Rough figures, taken from calculations and perturbed at random

Task: estimate the approximate r2SCAN result for interstitially diffusing N carrying total charge +3 in tetragonal SrTiO3.
Answer: migration enthalpy (within the (0 0 1) plane) 0.33 eV

Q: What does approximate HSE06 give for Co migration by the interstitial mechanism in Cu2O [Pn-3m] (cuprite, charge 0, unpaired electrons: 3) (remark: The search reached its limit of time before it had tried every likely hop, so a lower path is likelier than usual; Not every hop of the path was converged in the final supercell)?
A: The long-range migration barrier (in all three dimensions) is 0.62 eV.

Q: What does approximate r2SCAN give for mobile interstitial Pt, q = +2 in InGaZnO4 (ordered crystalline)?
A: The rate-limiting migration barrier (along [0 1 0]) is 2.01 eV.

Q: What does approximate HSE06 give for interstitial Mn diffusion in AlAs [F-43m] (zinc-blende, charge +2, unpaired electrons: 5)?
A: The migration barrier (in all three dimensions) is 0.86 eV.

Task: estimate the approximate r2SCAN result for Mn interstitial carrying total charge +3 in bixbyite Y2O3 (unpaired electrons: 4) (remark: r2SCAN's barrier changed by -0.33 eV from the smaller supercell to the larger, so it may not be converged in the cell's size).
Answer: migration barrier (in all three dimensions) 1.01 eV

Task: estimate the approximate HSE06 result for the +2 state of the Zn interstitial in Sc2O3 (bixbyite).
Answer: long-range migration barrier (in all three dimensions) 0.44 eV

Task: estimate the approximate r2SCAN result for the interstitial S atom in charge state 0 in orthorhombic Si2N2O.
Answer: migration barrier (along [0 0 1]) 0.21 eV

Q: What does approximate r2SCAN give for diffusing Ru interstitials in charge state +1 in polar orthorhombic HfO2 (unpaired electrons: 1)?
A: The energy barrier for diffusion (excluding formation) (along [0 0 1]) is 2.8 eV.

Q: What does approximate r2SCAN give for the +1 state of Ag_int in HfZrO4 [Pc] (ordered ferroelectric)?
A: The diffusion barrier (along [1 0 0]) is 1.28 eV.

Q: What does approximate r2SCAN give for interstitial Ru diffusion in SnO2 [P42/mnm] (rutile, charge +3, unpaired electrons: 1) (remark: r2SCAN's barrier changed by -0.32 eV from the smaller supercell to the larger, so it may not be converged in the cell's size; If the spin changes on the way, to 3 unpaired electrons, the barrier in r2SCAN could be as low as 1.95 eV; If the spin changes on the way, to 3 unpaired electrons, the barrier in HSE06 could be as low as 2.03 eV)?
A: The hopping barrier for long-range diffusion (along [1 -1 0]) is 1.31 eV.

Q: What does approximate HSE06 give for migration of interstitial Cl in ZnTe [F-43m] (zinc-blende, charge +1) (remark: The final single points moved r2SCAN's barrier by -0.15 eV, so it depends on the k-points, or on which electronic state a run finds)?
A: The activation energy for migration (in all three dimensions) is 0.43 eV.

Q: What does approximate HSE06 give for Si interstitial, q = 0 in BN [P63/mmc] (hexagonal, unpaired electrons: 2)?
A: The long-range migration barrier (within the (0 0 1) plane) is 0.21 eV.

Q: What does approximate r2SCAN give for Ag-site Pd with an adjacent Ag vacancy in fcc Ag?
A: The long-range migration barrier (in all three dimensions) is 1.06 eV.

Task: estimate the approximate r2SCAN result for the Fe interstitial, q = +2 in GeO2 (α-quartz, unpaired electrons: 4).
Answer: activation energy for migration (along [0 0 1]) 0.47 eV

Task: estimate the approximate HSE06 result for arsenic migration by the vacancy mechanism in GaP [F-43m] (zinc-blende, on P's site, paired with a vacancy of P, charge -1).
Answer: long-range migration barrier (in all three dimensions) 2.67 eV

Task: estimate the approximate HSE06 result for mobile interstitial Sn [0] in C (diamond-cubic, unpaired electrons: 2) (remark: If the spin changes on the way, to 0 unpaired electrons, the barrier in r2SCAN could be as low as 5.76 eV; If the spin changes on the way, to 0 unpaired electrons, the barrier in HSE06 could be as low as 5.79 eV; In r2SCAN, in the smaller cell, this record's own spin lies at only 5.92 eV at the highest saddle of the path with 0 unpaired electrons).
Answer: diffusion barrier (in all three dimensions) 7.13 eV